Rough figures, taken from calculations and perturbed at random

| Formula | Case | Functional | Transition level below conduction band (0/-1) [eV] |
|---|---|---|---|
| β-gallia | In_Ga–N_O center | approximate HSE06 | 1.66 |